formula & space group & system & method & remark & result \\
\hline
BaPtSn2 & Cmcm, #63 & - & ML-r2SCAN & - & ΔHf -0.83 eV atom⁻¹ \\
GdAsS & Pnma, #62 & neutral gadolinium vacancy (V_Gd), Gd-rich conditions & ML-r2SCAN & - & ΔEf 7.48 eV \\
LiAlTa2Nb2O12 & Cmm2, #35 & - & ML-r2SCAN & - & B0 186 GPa \\
NiMn2Te3 & P21/m, #11 & (100) surface & ML-r2SCAN+rVV10 & - & γ_surf 0.19 J/m² \\
scandium monogermanide in contact with diamond(110) & - & - & ML-r2SCAN & - & interface energy 3.28 J/m² \\
Ti5Sn3 in contact with germanium(001) & - & - & ML-r2SCAN & - & interface energy 0.05 J/m² \\
yttrium hexaboride (111)–ruthenium aluminide (110) interface & - & - & ML-r2SCAN+rVV10 & this method failed a lab check & interface separation energy 2.88 J/m² \\
NaCeO(AsO4) & C2/c, #15 & - & ML-r2SCAN & - & mh* 2.95 m₀ \\
boron oxide (01−11)–vanadium(110) interface & - & - & ML-r2SCAN+rVV10 with HSE06 band edges & - & n-type Schottky barrier height 3.23 eV \\
Sn3GeTe4 & R3m, #160 & - & ML-r2SCAN+rVV10 & - & mh* 0.123 m₀ \\
ScRh on Si(001), with segregated Te & - & - & ML-r2SCAN with HSE06 band edges & this method failed a lab check & n-type Schottky barrier height 0.22 eV \\
Li4Ag7Cd & P-1, #2 & (010) surface & ML-r2SCAN & - & O adsorption energy (r2SCAN) -0.63 eV \\
zirconium disilicide (001)–tantalum(110) interface & - & - & ML-r2SCAN+rVV10 & this method failed a lab check & interface separation energy 4.10 J/m² \\
Mg8PdPt2 & C2/m, #12 & - & ML-r2SCAN & - & ΔHf -0.55 eV atom⁻¹ \\
BPH6 & R3, #146 & (01-15) surface & ML-r2SCAN & - & γ_surf 0.08 J/m² \\
TmMg(100) [Pm-3m]/HfIr3(100) [Pm-3m] junction & - & - & ML-r2SCAN+rVV10 & this method failed a lab check & work of separation per unit area 5.29 J/m² \\